Estimated by a model fitted to DFT

We ran surrogate HSE06 on Hf on Si's site next to Sr on Hf's site in HfSiO4 (space group I41/amd) (remark: shallow levels aren't counted) and found that its transition level above valence band (+1/0) is 0.45 eV.

We ran estimated HSE06 on the nearest-neighbour configuration of substitutional Si on the Cd site and an interstitial Cr atom in sphalerite-type CdTe (remark: shallow levels aren't counted) and found that its thermodynamic charge transition level (+2/+1) from the valence band is 1.33 eV.

We ran ML-r2SCAN on interstitial Cr, q = +3 in Si (space group Fd-3m) (diamond-cubic) and found that its migration barrier is 1.24 eV.

When zirconium migration by the interstitial mechanism in BAs (space group F-43m) (zinc-blende, charge 0) is calculated with surrogate r2SCAN, the energy barrier for diffusion (excluding formation) is 2.67 eV.

When Cu in interstitial configuration [+2] in 3C-SiC is calculated with surrogate HSE06, the migration enthalpy is 1.98 eV.

We ran ML-estimated r2SCAN on Ru in interstitial configuration with charge +1 in Y3Al5O12 (garnet) and found that its migration barrier is 1.24 eV.

When C in interstitial configuration, q = 0 in YOF (rhombohedral) is calculated with ML-predicted HSE06, the migration barrier is 1.66 eV.

When migration of interstitial iron in AlN (space group P63mc) (wurtzite, charge +3) is calculated with ML-predicted r2SCAN, the long-range migration barrier is 2.07 eV.